Neural-network predictions for materials that may not exist (not simulated directly).

Within ML-r2SCAN+U and HSE06, CCoLi2O4 (Pna2_1, orthorhombic) is found to have a largest shear thickness coupling k2 of 3.4 %.
Within ML-HSE06 hybrid DFT, B14H9F3N3 (I41/acd) is found to have an estimated least direct gap of 3.96 eV.
H8N2O4PdSi12 (P2_1/c, monoclinic) was studied in ML-r2SCAN with spin–orbit coupling, where its valence spin splitting equals 0.00 meV.
MgPd5Zn6 (Immm, orthorhombic) was studied in ML-r2SCAN meta-GGA, where its reflectance (dip in reflectance) equals 36.8 %.
Within ML-r2SCAN meta-GGA, Ag2AuInPd2Pt3 (P3m1, trigonal) is found to have a reflectance (550 nm) of 60.1 %.
CaMnO3 (R-3m, rhombohedral) was studied in ML-r2SCAN+U shifted to the HSE06 gap, where its refractive index at 589 nm equals 2.54.
Er2Ge2Mg (P4/mbm, tetragonal) was studied in ML-r2SCAN meta-GGA, where its width of hyperbolic range equals 0.000 eV.
Within ML-r2SCAN+rVV10 and r2SCAN, Ga2S2Te2Zn (C2, monoclinic) is found to have a highest polar longitudinal frequency of 353 cm-1.
Within ML-r2SCAN meta-GGA, HOPd10Sn10Sr4 (Pm, monoclinic) is found to have a reflectance (dip in reflectance) of 38.0 %.
Within ML-r2SCAN meta-GGA, Rh3Si4Ti2 (Cmce, orthorhombic) is found to have a permittivity at 633 nm (ε1) of 1.8.
Within ML-r2SCAN+rVV10, Cl2NbSe2 (P-1, triclinic) is found to have an elastic constant (C13) of 10 GPa.
BrCl5Rb6 (C2/m, monoclinic) was studied in ML-r2SCAN with spin–orbit coupling, where its conduction spin splitting coefficient α equals 0.0000 eV Å.
Cd3Ga5Pt17Rh12 (P4/mmm) was studied in ML-r2SCAN meta-GGA, where its universal anisotropy index equals 0.34.
Within ML-r2SCAN+rVV10, Ca8TeZr5 (I-4, tetragonal) is found to have an elastic constant (C44) of 20.2 GPa.
Ir4PS3Y2 (P-4m2, tetragonal) was studied in ML-r2SCAN meta-GGA, where its permittivity at 633 nm (ε1) equals 8.0.
the junction between GaAs1−xPx (x = 0.1875) and InxAl1−xP (x = 0.3125) (substrate: In0.25Al0.75Sb(001)) was studied in ML-HSE06 with spin–orbit coupling, where its estimated second layer's gap equals 0.65 eV.
Within ML-HSE06 hybrid DFT, LaLiSe2 (R-3m, rhombohedral) is found to have an estimated band gap with spin-orbit coupling of 2.43 eV.
La4SeSn2Te (P3m1, trigonal) was studied in ML-r2SCAN+rVV10, where its estimated band gap with spin-orbit coupling equals 0.00 eV.
Al4Na9NiPt (Aem2, orthorhombic) was studied in ML-r2SCAN meta-GGA, where its reflectance (450 nm) equals 55.3 %.
Se4SnZr (Cmc2_1, orthorhombic) was studied in ML-r2SCAN+rVV10, where its electron density of states mass equals 1.07 m_e.
H2Np2SSe (P-3m1, trigonal) was studied in ML-r2SCAN shifted to the HSE06 gap, where its birefringence at 589 nm equals 0.30.
Within ML-r2SCAN meta-GGA, Ba2Cu10Mg10Sn10Sr3 (P-6m2, hexagonal) is found to have a width of hyperbolic range of 0.006 eV.
Within ML-r2SCAN+rVV10, Cr2FKO3 (I-4, tetragonal) is found to have a vibrational free energy (600 K) of -49 meV/atom.
Within ML-r2SCAN meta-GGA, La2N2Se2Zr (I4/mmm, tetragonal) is found to have a minimum lattice thermal conductivity of 0.86 W/(m K).